Output of a DFT surrogate for possibly hypothetical materials (not simulated directly)

With ML-hybrid DFT (HSE06), we obtain for Sr5Sn6Ge9Te20 (R-3m, no. 166) an estimated band gap of 0.7 eV.
Calculations on Rb4Hf3BrCl12 (P1, no. 1) with ML-hybrid DFT (HSE06) yield an estimated band gap of 1.1 eV.
Calculations on Pb4Ge11WTe16 (R3m) with ML-hybrid DFT (HSE06) yield an estimated band gap of 0.3 eV.
With ML-hybrid DFT (HSE06), we obtain for C16H16CdN2O8S2 (P-1, no. 2) an estimated band gap of 3.8 eV.
Calculations on Pb7SeBr12 (R-3) with ML-hybrid DFT (HSE06) yield an estimated band gap of 3.0 eV.
With ML-hybrid DFT (HSE06), we obtain for Ga4GeAs2S (Cc, no. 9) an estimated band gap of 1.4 eV.
With ML-hybrid DFT (HSE06), we obtain for K4NaSnWO3F9 (R3m, no. 160) an estimated band gap of 5.6 eV.
With ML-hybrid DFT (HSE06), we obtain for BaCl2·6H2O (P321) an estimated band gap of 6.4 eV.
Calculations on Ca2ICl3 (C2/m, no. 12) with ML-hybrid DFT (HSE06) yield an estimated band gap of 5.4 eV.
Calculations on RaCa3Ta2Ir2O12 (C2/m) with ML-hybrid DFT (HSE06) yield an estimated band gap of 3.1 eV.
Calculations on Zr5Si2Se2 (Cmce, no. 64) with ML-hybrid DFT (HSE06) yield an estimated band gap of 0.0 eV.
Calculations on RbNaFe2O4 (Pna21) with ML-hybrid DFT (HSE06) yield an estimated band gap of 4.5 eV.
Calculations on Na2LiNi3O6 (I4/mmm, no. 139) with ML-hybrid DFT (HSE06) yield an estimated band gap of 1.9 eV.
With ML-hybrid DFT (HSE06), we obtain for C14H16K2F6N6O8S2 (C2/m) an estimated band gap of 4.2 eV.
Calculations on K2U7O22 (Pbam, no. 55) with ML-hybrid DFT (HSE06) yield an estimated band gap of 3.4 eV.
With ML-hybrid DFT (HSE06), we obtain for In4ScU3S8 (R-3m, no. 166) an estimated band gap of 0.0 eV.